Approximate values from a learned model for known or invented materials (not first-principles results):

We ran ML-r2SCAN meta-GGA on HfRh<sub>6</sub>Sn<sub>4</sub> [P-6m2, No. 187] and found that its reflectance (633 nm) is 54 %.
We ran ML-r2SCAN meta-GGA on MgMn<sub>2</sub>Pt<sub>9</sub> [P4/mmm, No. 123] and found that its reflectance (633 nm) is 61 %.
We ran ML-r2SCAN meta-GGA on SrPtGa [I4<sub>1</sub>md, No. 109] and found that its reflectance (633 nm) is 55 %.
When Y2Ir3Mg [P21/m] is calculated with ML-r2SCAN meta-GGA, the reflectance (633 nm) is 58 %.